Estimates for ideal, clean interfaces

[ML-r2SCAN+rVV10] monoclinic hafnium tritelluride (001) on orthorhombic YGe3 (010): work of separation = 1.71 J/m²
[ML-r2SCAN+rVV10] trigonal silver subfluoride (01-11) on zircon-type calcium chromate (100) (remark: this method failed a lab check: work of separation): work of separation = 0.89 J/m²